Properties predicted by machine learning.

With ML-r²SCAN, we obtain for DyCr6Ge6 [Amm2] a plasma frequency of 1.47 eV. With ML-r2SCAN+rVV10, we obtain for cubic CaSe(100) deposited on cubic ZnTe(110) (remark: this method failed a lab check) a work of separation of 0.28 J/m². Calculations on orthorhombic W₃Te₃Se₂S [#58] with ML-r2SCAN+rVV10 yield an estimated band gap of 0.79 eV. With ML-r²SCAN, we obtain for the (100) surface of MgBa3 [Pm-3m] a surface energy of 0.36 J/m². With ML-r2SCAN+rVV10, we obtain for Im-3m Fe(110) on F-43m InAs(100) (remark: this method failed a lab check) a work of separation of 2.66 J/m². Calculations on Li2PbTeO6 [Pnn2] with ML-r2SCAN, without spin-orbit coupling, over all directions yield a mean electron effective mass of 0.47 electron masses. Calculations on Ba2Ag3As3 [Immm] with ML-r²SCAN yield a plasma frequency of 2.03 eV. With ML-r2SCAN+rVV10, we obtain for amorphous Zr88Sn12 oxide (remark: a learned potential made the glass) a formation energy of -3.43 eV/atom.